antimonene monolayer in contact with Ni(100) by ML-r²SCAN+rVV10 -> work of separation without relaxation 2.0 J m⁻²
BaCa4Te8 (C2/m), N on Te's site by ML-HSE06 hybrid DFT (remark: further charges may be stable) -> acceptor ionization energy (0/1-) 0.3 eV
amorphous Bi58Ba26Zr16 oxide by ML-r2SCAN meta-GGA (remark: a learned potential made the glass) -> total dielectric constant (electronic + ionic) 19
Cs28BeC7I23 (R32, No. 155) by ML-r2SCAN meta-GGA -> ε∞ 2.8
SrCuSbOSe2 (C2/c, No. 15) by ML-r²SCAN+U and HSE06 -> ε∞ 8
amorphous SnZnO3 on monolayer MoTe2 by ML-r²SCAN with hybrid band edges (remark: a learned potential made the glass; this method failed a lab check) -> conduction-edge offset (barrier for electrons) -1.1 eV
Ba2ZnBiP (P2_1/m, No. 11) by ML-r²SCAN+rVV10 (remark: without LO-TO splitting) -> ω_max(Γ) 362 cm^-1
Sr4NiTa10O30 (C2, No. 5) by ML-r²SCAN+U -> E_f -3.2 eV atom⁻¹
MgSiNi2Mo2O11 (P2_1/c, No. 14) by ML-r²SCAN+U -> estimated band gap 3.0 eV
Tm2Ru3Si (R-3m, No. 166), (21-31) facet by ML-r2SCAN meta-GGA -> γ_surf 1.9 J m⁻²
Sc3CuC2 (P6_3/mmc, No. 194) by ML-r2SCAN meta-GGA -> bulk modulus K 107 GPa
V5Nb4C6 (C2/m, No. 12) by ML-r2SCAN meta-GGA -> estimated band gap 0.0 eV
HfRh–InGaP2(110) interface by ML-r2SCAN meta-GGA -> areal energy density of the interface 0.2 J m⁻²
Hf2TiO (Cc, No. 9), (021) facet by ML-RPBE -> RPBE adsorption energy of H -1.2 eV
Be3Mn4Si3O12Se (P-43n) by ML-r²SCAN+U -> effective mass of electrons 0.5 m_0
Eu4ZnC2N (R-3m, No. 166) by ML-r2SCAN meta-GGA -> modulus of rigidity 28 GPa
monolayer α-In2Se3 (octahedral In down) on IrO2(110) by ML-r²SCAN+rVV10 with HSE06 band edges (remark: this method failed a lab check) -> electron barrier height 0.1 eV
amorphous SiO2/HfO2 stack with a layer of polonium oxide at a cation areal density of 3.6×10¹⁴ cm⁻² by ML-r2SCAN meta-GGA (remark: a learned potential made the glass; this method failed a lab check; the HfO2 is largely crystalline) -> ΔVth -0.84 V
InSe(0001) [P6_3/mmc]/CsCl-type RbCl(110) heterointerface by ML-r²SCAN+rVV10 with HSE06 band edges -> band offset VBM(InSe) − VBM(RbCl) 1.3 eV
hexagonal CdSe(10-10)/tetragonal Cs2HgO2(001) heterointerface by ML-r²SCAN+rVV10 with HSE06 band edges -> band offset VBM(CdSe) − VBM(Cs2HgO2) -1.1 eV
ordered CaSe0.5S0.5 (R-3m, No. 166), O_{S} defect by an ML model of the study of a defect (r²SCAN+rVV10, against HSE06's band edges) (remark: further charges may be stable) -> ΔEf of the defect at midgap under optimal growth conditions for its formation 1.1 eV
TiW3 (Immm, No. 71), (110) facet by ML-r2SCAN meta-GGA -> γ_surf 3.4 J m⁻²
two-layer MnSb2Te4 slab by ML-r²SCAN+rVV10 (remark: this method failed a lab check) -> interlayer separation energy 0.31 J m⁻²
Al alloyed with Hf (T = 450 K) by ML-r2SCAN meta-GGA -> grain boundary segregation free energy -0.3 eV